# Neural-network predictions for real and hypothetical materials (not first-principles results)

Q: What does ML-r2SCAN give for the a-ZrO₂/Pt₃N interface (remark: a learned potential made the glass)?
A: The ideal work of separation with unrelaxed surfaces is 1.7 J/m^2.

Task: estimate the ML-r2SCAN result for the (10-12) surface of Co3Al2Si [P-3m1].
Answer: r²SCAN adsorption energy of CO -2.0 eV

Q: What does ML-r2SCAN+U give for CsU₂O₆ (cesium uranium oxide) [P4mm]?
A: The shear modulus G is 52 GPa.

Q: What does ML-r2SCAN with HSE06 band edges give for Ga-site Mo in Sr₆Y₂Ga₄O₁₅ (strontium yttrium gallium oxide) [C2] (optimal growth conditions for forming the defect) (remark: further charges may be stable)?
A: The formation energy with the Fermi level at midgap is -0.1 eV.

Q: What does ML-r2SCAN+rVV10 give for 2L-AuSe (remark: this method failed a lab check)?
A: The interfacial work of separation is 0.40 J/m^2.

Q: What does ML-r2SCAN+rVV10 give for Li₆H₅FN₂O₂ [P2₁/c]?
A: The electron effective mass is 0.6 m_e.

Q: What does ML-r2SCAN give for La₃O₄ (lanthanum oxide) [I4̄3d]?
A: The room-temperature resistivity is 223 μΩ-cm.

Task: estimate the ML-r2SCAN+rVV10 result for Sc₁₉Sb₂₆Te₂₁Se₃₄ glass (at.%) (remark: a learned potential made the glass).
Answer: density (d) 5.1 g/cc

Q: What does ML-r2SCAN give for the Zr_Hg + Hg_Zr antisite pair in intermetallic Zr₅Hg₃ [P6̄] (charge: 0)?
A: The antisite pair formation energy (nearby sites) is 1.2 eV.

Task: estimate the ML-r2SCAN+rVV10 result for C₁₀H₈O₃(201) [P1̄].
Answer: ionization energy 5.6 eV

Q: What does ML-r2SCAN give for intermetallic Mg₂Zn₅Ga₄ [Immm]?
A: The ħω_p is 6.6 eV.

Q: What does ML-r2SCAN+rVV10 with HSE06 band edges give for an Ag self-interstitial in SnAg₆Ge₄P₂S₁₂ [Imm2] (optimal growth conditions for forming the defect) (remark: further charges may be stable)?
A: The formation energy with the Fermi level at midgap is 0.8 eV.

Q: What does ML-r2SCAN+U give for Ag₂In₃VLaO₉ [P42₁2] (remark: without LO-TO splitting)?
A: The highest phonon wavenumber at q = 0 (without LO–TO splitting) is 688 cm⁻¹.

Task: estimate the ML-r2SCAN result for AlGaMgON₂ [Cmc2₁].
Answer: ε_inf 4.1

Task: estimate the ML-DD-r2SCANH with spin-orbit coupling result for CsAlTe₂ (cesium aluminum telluride) [C2/c].
Answer: estimated energy band gap 3.6 eV

Q: What does ML-HSE06 give for CaMnO₂ (calcium manganese oxide) [Imma]?
A: The estimated energy band gap is 3.6 eV.

Task: estimate the ML-r2SCAN result for amorphous Fe47B36Co11C6 (remark: a learned potential made the glass; the modulus is about 15% above a fully relaxed glass's).
Answer: E-modulus 224 GPa

Q: What does ML-r2SCAN+rVV10 with HSE06 band edges give for cubic SiC₂N₄ (111) deposited on trigonal SnS₂ (0001)?
A: The ΔEv (SiC₂N₄ relative to SnS₂) is 0.2 eV.

Q: What does ML-G0W0 with spin-orbit coupling give for PbNa₄Ge₂S₆ [C2]?
A: The estimated energy band gap is 3.1 eV.

Q: What does ML-r2SCAN give for Sr7Hf14ZrTiAg7O46 [C2/c] (remark: without LO-TO splitting)?
A: The highest phonon wavenumber at q = 0 (without LO–TO splitting) is 784 cm⁻¹.

Q: What does ML-r2SCAN and r2SCAN+rVV10 give for KThAlS₄ (potassium thorium aluminum sulfide) [R3c]?
A: The static k value is 11.

Q: What does an ML model of a dielectric-dependent hybrid+SOC give for KNbO3/KTa0.5Sb0.5O3 on PbSnO3(001) (remark: this method failed a lab check)?
A: The ΔEc (KTa₀.₅Sb₀.₅O₃ relative to KNbO₃) is 1.3 eV.

Task: estimate the ML-r2SCAN result for Nb6RuPd [Pm-3].
Answer: ΔEf -0.2 eV/atom

Task: estimate the ML-r2SCAN+rVV10 with HSE06 band edges result for orthorhombic V₂C (010) deposited on cubic Xe (100) (remark: this method failed a lab check).
Answer: n-SBH 1.8 eV